# Learned estimates of DFT results for possibly hypothetical materials (not first-principles results)

compound; space group; functional; result
Cr2FeSe4 (201) surface; C2/m, No. 12; ML-r2SCAN meta-GGA; work function Φ 5.06 eV
B7V24PO72; P-1, No. 2; ML-HSE06 hybrid DFT; predicted band gap 1.85 eV